## nickel antimonate in P-31m, No. 162
ML-DFT (r2SCAN) results
modulus of rigidity: 76 GPa

## Ni4AsGe3 in P-6m2, No. 187
ML-DFT (r2SCAN) results
modulus of rigidity: 63 GPa